Estimates, from a fitted model

Each compound, then its ML-estimated enthalpy of formation ΔH_f [eV/atom]
Rb₄Co₂O₅ = -1.46
TiPb₃ = -0.08
Nb₆.₁₃Ni₆.₈₇ = -0.23
LiNb₀.₉₄Ta₀.₀₆In₀.₀₃₂O₃ = -2.78
Tm₀.₆Sm₀.₄Te₃ = -0.99
Br₃In₄ = -0.62
TiSi₃ = -0.45
Na3SmB2O6 = -2.75
CsSe = -1.15
GaOF = -2.61
Nb₂Fe₃Si (P6₃/mmc, #194) = -0.38
CuH₆WO₇ = -1.30
Br6N6 = 0.23
Na₈NF₅ = -2.08
PtTl = -0.19
Cs₂NiAg₄I₈ = -0.67
K₃Cl₂ = -1.77
YFe₀.₅₇Cr₀.₄₃O₃ = -2.98
Hf₀.₉₄Nb₀.₀₆Mo₂ = -0.07
Cd(CO)₂ = -0.76
NaPb₂ = -0.19
phosphorus(V) sulfide = -0.24
C2F9Mo2 = -2.03
scandium(II) fluoride = -3.69
As3WAu3O14 = -1.07
La4SPb4O13 = -2.51
La₀.₉₆Y₀.₀₄CoO₂.₉₉₂ = -2.58
Na₄Ti₃O₁₄ = -1.93
NaNiH₃ = -0.19
Nb₂PTe₄ = -0.58
Br₃CuRb = -1.14
AuSi2 = -0.03